Calculated results with some random noise added

At the approximate HSE06 level, a nearest-neighbor pair of a Ti atom occupying an Al site and substitutional Ca on the Al sublattice in alpha-Al2O3 in R-3c shows an energy released by the reaction Ca_Al(+1) + Ti_Al(+1) → Ca_Al–Ti_Al(+2) of 0.41 eV. At the approximate HSE06 level, a vacancy left by a missing Sr atom as a nearest neighbour of H at an interstitial site in antiferrodistortive SrTiO3 (remark: sensitive to the host's soft mode; the perfect host can distort, which the reference lacks; the host may rearrange around v_Sr–H_i(+1); the host may rearrange around v_Sr(0)) shows a reaction energy gain for v_Sr(0) + H_i(+1) → v_Sr–H_i(+1) of 0.69 eV. At the approximate HSE06 level, Zn occupying one Ga site with S on the O sublattice as its nearest neighbour in monoclinic Ga2O3 shows a binding energy (positive if they attract) (S_O(+2) + Zn_Ga(-1) → S_O–Zn_Ga(+1)) of 1.34 eV. According to approximate HSE06, hafnium on the indium site beside carbon substituting for oxygen in bixbyite In2O3 has an equilibrium binding energy at the conduction band's bottom of -0.44 eV. At the approximate HSE06 level, B substituting for C with the Si monovacancy as its nearest neighbour in 4H-SiC in P63mc (remark: B_C–v_Si(-1) can rearrange into a lower defect; B_C–v_Si can rearrange into a lower defect; v_Si can rearrange into a lower defect) shows a defect-pair binding energy for B_C(-1) + v_Si(0) → B_C–v_Si(-1) of 1.64 eV. According to approximate HSE06, interstitial H paired with the C_Ge substitutional defect at nearest-neighbour distance in diamond-cubic Ge has a binding energy with the Fermi level at the conduction band's bottom of 1.16 eV. According to approximate HSE06, N on the O sublattice directly beside one Sc atom in place of a host Zr atom in monoclinic ZrO2 in P21/c (remark: N_O–Sc_Zr(+4) may not be converged) has a pair binding energy (N_O(+5) + Sc_Zr(-1) → N_O–Sc_Zr(+4)) of 1.27 eV. At the approximate HSE06 level, a nearest-neighbor pair of Y on the Hf site and Sr on the Hf site in HfZrO4 in Pc (an ordered alloy) shows a binding energy evaluated at mid-gap of -0.3 eV. According to approximate HSE06, C on S's site next to F on S's site in 2H-MoS2 in P63/mmc has an energy lowering upon pairing, C_S(-1) + F_S(0) → C_S–F_S(-1) of 1.02 eV. At the approximate HSE06 level, aluminum in place of one silicon atom next to substitutional nitrogen on the oxygen sublattice in zircon, ZrSiO4 shows a charge-neutral pair binding energy of 1.41 eV. At the approximate HSE06 level, one Cd atom in place of a host Ga atom adjacent to Zn substituting for Ga in zinc-blende GaP in F-43m shows a pair binding energy at total charge -1 of 0.05 eV. According to approximate HSE06, a Na_Zn substitution paired with a zinc interstitial in wurtzite ZnO in P63mc (remark: Na_Zn–Zn_i(+1) has rearranged away from the named sites; a level of Na_Zn may be missing) has a binding energy in the neutral charge state of 4.8 eV.